{"compound": "Zn0.75Mg0.25Se/GaAs0.5625Sb0.4375 on a (001) Si0.125Ge0.875 substrate", "method": "ML-HSE06 with spin–orbit coupling", "remark": "this method failed a lab check", "Ev(Zn0.75Mg0.25Se) - Ev(GaAs0.5625Sb0.4375) [eV]": -1.68}